# Approximate values from a learned model for known or invented materials (not simulated directly)

## (021)-oriented ScCuSb2Pd9 surface (Cmmm)
ML-RPBE results
adsorption energy of H by RPBE: -0.35 eV

## (201)-oriented TiRh6Cu5 surface (Cmmm)
ML-RPBE results
adsorption energy of H by RPBE: -0.56 eV

## (111)-oriented RuSi7 surface (Fm-3m)
ML-RPBE results
adsorption energy of H by RPBE: -0.44 eV

## (101)-oriented Sc3C surface (C2/m)
ML-r2SCAN results
adsorption energy of CO by r2SCAN: -3.64 eV

## (10-11)-oriented W3OS3 surface (R-3)
ML-RPBE results
adsorption energy of S by RPBE: -0.46 eV

## (101)-oriented La3Zn11 surface (Immm)
ML-r2SCAN results
adsorption energy of S by r2SCAN: -2.52 eV

## (10-14)-oriented CaZrPt2P2 surface (P6_3/mmc)
ML-RPBE results
adsorption energy of H by RPBE: -0.43 eV

## (001)-oriented Fe5Al2C surface (I4/mcm)
ML-RPBE results
adsorption energy of NH by RPBE: -0.45 eV

## (201)-oriented Ca3Ga2HgP6 surface (C2/c)
an ML model of the study of adsorption in HSE06 (starting from r2SCAN's structures) results
adsorption energy of CO by HSE06: -0.48 eV

## (0001)-oriented NaNbO2 surface (P6_3/mmc)
ML-RPBE results
adsorption energy of C by RPBE: 4.33 eV

## (001)-oriented KLi2Pu3BiS8 surface (Pmma)
ML-RPBE results
adsorption energy of OOH by RPBE: 3.86 eV

## (110)-oriented NbAu3 surface (Pm-3m)
ML-BEEF-vdW, on RPBE's structures results
adsorption energy of S by BEEF-vdW: -1.85 eV

## (012)-oriented Ni2PdSi6 surface (Immm)
ML-RPBE results
adsorption energy of CO by RPBE: -0.28 eV

## (010)-oriented Hf5MoIn2 surface (P2/c)
ML-RPBE results
adsorption energy of N by RPBE: -2.69 eV

## (0001)-oriented Mg3TiV3NO4 surface (P-3m1)
ML-r2SCAN results
adsorption energy of NH3 by r2SCAN: -1.30 eV

## (010)-oriented Zr7Ti2Se3S4 surface (Cmcm)
an ML model of the study of adsorption in HSE06 (starting from r2SCAN's structures) results
adsorption energy of OH by HSE06: -1.55 eV

## (01-12)-oriented ordered Hg0.5Cd0.5O surface (R-3m)
an ML model of the study of adsorption in HSE06 (starting from r2SCAN's structures) results
adsorption energy of CO by HSE06: -0.16 eV

## LaTiNbO6 (P2), (001) surface
ML-RPBE results
adsorption energy of OH by RPBE: 1.72 eV

## Ca8Ir2Ag (Cm), (110) surface
ML-RPBE results
adsorption energy of H by RPBE: -0.59 eV

## (10-1)-oriented ZrTi4RhS9 surface (P-1)
ML-RPBE results
adsorption energy of H by RPBE: 0.20 eV

## (111)-oriented Ca2Sn3O8 surface (C2/m)
an ML model of the study of adsorption in HSE06+D4 (starting from r2SCAN's structures) results
adsorption energy of H by HSE06+D4: -0.19 eV

## BiSe (bismuth monoselenide) (P-4), (101) facet
an ML model of the study of adsorption in HSE06+D4 (starting from r2SCAN's structures) results
adsorption energy of F by HSE06+D4: -0.19 eV

## CoNiAlNb2 (P3m1), (11-20) surface
ML-RPBE results
adsorption energy of H by RPBE: -0.80 eV

## (101)-oriented MoNi12Cu3 surface (P4/mmm)
ML-r2SCAN results
adsorption energy of OH by r2SCAN: -0.97 eV